These calculated values have been blurred a little, so none is exact

With approximate HSE, we obtain for W migration by the interstitial mechanism in Ga2O3 (C2/m) (β-phase, charge +6) (remark: r2SCAN's barrier changed by +0.30 eV from the smaller supercell to the larger, so it may not be converged in the cell's size; The r2SCAN search in 90 sites also met a path whose top is at only about 1.7 eV) an E_mig along [0 1 0] of 2.2 eV.
Calculations on a Be-vacancy complex in diamond (C) with approximate HSE yield an E(-/2-) - E_VBM of 2.44 eV.